Learned estimates of DFT results (not simulated directly).

| Compound | Symmetry | Case | Theory | Result |
|---|---|---|---|---|
| copper mercury indium sulfide CuHg₂InS₄ | Pmn2₁ | temperature: 300 K | ML-DFT-r2SCAN | isotopically pure lattice thermal conductivity 1.14 W/(m K) |
| HfTiBiW2O9 | I41md | at 300 K | ML-r2SCAN+U | isotopically pure lattice thermal conductivity 4.9 W/(m K) |
| FeCrGeO₆ | R3m | temperature: 300 K | ML-r2SCAN+U | isotopically pure lattice thermal conductivity 12.8 W/(m K) |
| Ca2Sb2Te5 | P-3m1 | at 300 K | ML-r2SCAN+rVV10 | isotopically pure lattice thermal conductivity 1.82 W/(m K) |
| Mg₃C₂Mo₃N₁₀ | P6₃/mmc | - | ML-DFT-r2SCAN | mean lattice thermal conductivity with one isotope of each element at 300 K by the Boltzmann equation in r2SCAN 21.6 W/(m K) |
| lithium uranium sulfide Li₃US₄ | I4/mmm | temperature: 300 K | ML-DFT-r2SCAN | isotopically pure lattice thermal conductivity 3.06 W/(m K) |
| bismuth cobalt manganese oxide Bi₄Co₃MnO₁₂ | P1̄ | temperature: 300 K | ML-r2SCAN+U | isotopically pure lattice thermal conductivity 2.22 W/(m K) |
| Be35AuO36 | Imm2 | at 300 K | ML-DFT-r2SCAN | isotopically pure lattice thermal conductivity 39 W/(m K) |
| SrInBSe4 | I-4 | at 300 K | ML-r2SCAN+rVV10 | isotopically pure lattice thermal conductivity 0.92 W/(m K) |
| CuInSiSe₄ | I4̄ | - | ML-DFT-r2SCAN | mean lattice thermal conductivity with one isotope of each element at 300 K by the Boltzmann equation in r2SCAN 4.9 W/(m K) |
| potassium magnesium phosphide KMgP | P6₃/mmc | temperature: 300 K | ML-r2SCAN+rVV10 | isotopically pure lattice thermal conductivity 5.8 W/(m K) |
| Ni₂PoO₄ | P4₃22 | temperature: 300 K | ML-r2SCAN+U | isotopically pure lattice thermal conductivity 5.9 W/(m K) |
| lithium hafnium iridium silicide LiHfIrSi | P4₁2₁2 | temperature: 300 | ML-DFT-r2SCAN | mean lattice thermal conductivity with one isotope of each element at 300 K by the Boltzmann equation in r2SCAN 8.3 W/(m K) |
| LiPaO3 | R-3 | - | ML-DFT-r2SCAN | mean lattice thermal conductivity with one isotope of each element at 300 K by the Boltzmann equation in r2SCAN 2.80 W/(m K) |
| barium mercury selenide Ba₂HgSe₂ | Cmcm | temperature: 300 | ML-DFT-r2SCAN | mean lattice thermal conductivity with one isotope of each element at 300 K by the Boltzmann equation in r2SCAN 1.14 W/(m K) |
| Lu₂Be₂SiO₇ | P4̄2₁m | - | ML-DFT-r2SCAN | mean lattice thermal conductivity with one isotope of each element at 300 K by the Boltzmann equation in r2SCAN 5.3 W/(m K) |
| thallium dysprosium chloride TlDyCl₄ | C2/c | temperature: 300 K | ML-r2SCAN+rVV10 | isotopically pure lattice thermal conductivity 0.64 W/(m K) |
| InAsS | Pnma | temperature: 300 | ML-DFT-r2SCAN | mean lattice thermal conductivity with one isotope of each element at 300 K by the Boltzmann equation in r2SCAN 6.0 W/(m K) |
| barium aluminum arsenide Ba₃Al₂As₄ | C2/c | temperature: 300 | ML-r2SCAN+rVV10 | mean lattice thermal conductivity with one isotope of each element at 300 K by the Boltzmann equation in r2SCAN 1.38 W/(m K) |
| InGaSeO₂ | Cmc2₁ | temperature: 300 K | ML-r2SCAN+rVV10 | isotopically pure lattice thermal conductivity 8.1 W/(m K) |
| nickel hafnium oxide Ni₂HfO₄ | P4₁ | temperature: 300 K | ML-DFT-r2SCAN | isotopically pure lattice thermal conductivity 8.7 W/(m K) |
| silver nickel scandium fluoride Ag₂NiScF₇ | Imm2 | temperature: 300 K | ML-r2SCAN+U | isotopically pure lattice thermal conductivity 1.05 W/(m K) |
| CrW3(PO4)6 | P1 | at 300 K | ML-r2SCAN+U | isotopically pure lattice thermal conductivity 1.56 W/(m K) |
| spinel MgAl₂S₄ | - | temperature: 300 K | ML-DFT-r2SCAN | isotopically pure lattice thermal conductivity 10.9 W/(m K) |